Values estimated by a neural network for possibly hypothetical materials (not calculations)

Pt2 Sr2 Zn3 (C2/m, No. 12) | ML-r²SCAN | cohesion energy calculated with SO coupling: 3.26 eV per atom